Please note that all values here are machine-learned estimates of the indicated method's results, not actual calculations or measurements. Some random noise has been added.

As for Au(001) on Ni2B(112) (CuAl2 structure) with 13.0 atoms of N per square nanometre where the two meet (remark: this method has passed no lab check, and failed one on pairs that react), the work of separation (relaxed, with the impurity staying on whichever surface gives the lower energy) with ML-r2SCAN+rVV10 comes out at 0.80 J/m2.
ML-r2SCAN predicts the relaxed adhesion energy (work per area to split the interface, minimized over which surface keeps the impurity) for the Ir(001)/rock salt-type TiN(001) interface with Ti at 5.0 atoms per nm² (remark: not checked against measurements) to be about 1.84 J/m².
Question: For the Sb-on-O substitution next to Ta at a site normally held by Sn in rutile SnO2, what is the binding energy (neutral pair relative to its separate neutral parts, positive if bound) in ML-HSE06? Answer: 0.24 eV.
The entry for the C2GeV cluster in Si (remark: all defects neutral) records the ML-HSE06 total vacancy-dopant binding energy as about 1.7 eV.
In the case of the Re(0001)-on-Hf-ended SrHfO3(010) (orthorhombic perovskite structure) interface carrying an amount of C equivalent to 0.60 ML (remark: not checked against measurements), the interfacial work of separation from ML-r2SCAN is about 1.18 J/m2.
The association energy (energy released on pairing, with all species neutral) for a single vanadium atom replacing Si paired with the Sc-on-Si substitution at nearest-neighbour distance in SiGe, ordered as zinc blende (the real alloy is random), according to ML-HSE06, is about 1.29 eV.
According to ML-HSE06, the binding energy (neutral pair relative to its separate neutral parts, positive if bound) for a single Au interstitial in the first coordination shell of a single Zn interstitial in GeO2 (P42/mnm) equals about 1.45 eV.
In the ML-HSE06 description of a single vanadium atom replacing Si paired with a single B atom replacing Ge at nearest-neighbour distance in SiGe, ordered as zinc blende (the real alloy is random), the pair stabilization energy (energy saved by combining two neutral defects into a neutral complex) is about 1.38 eV.
We consider an interstitial Au atom where VGe2 meets Ge(110) (remark: an idealized interface), for which the ML-r2SCAN segregation energy (final minus initial energy as the dopant leaves the semiconductor interior for the best interface site) is -2.4 eV.
For Ni at an interstitial site located at the Si(111)/TaCr2 (relaxed from COD 1527318) boundary (remark: an idealized interface), the ML-r2SCAN dopant segregation energy is about -1.59 eV.
For a single Bi atom replacing Si sitting between the YAu film and the Si(110) surface (remark: an idealized interface), ML-r2SCAN gives the dopant segregation energy (positive if the dopant prefers the semiconductor interior to every interface site) as -2.0 eV.
Using ML-HSE06, we find that the total binding energy (neutral cluster relative to all its separate neutral parts, positive if bound) for the vacancy-dopant cluster CZn3V in germanium is about 2.7 eV.
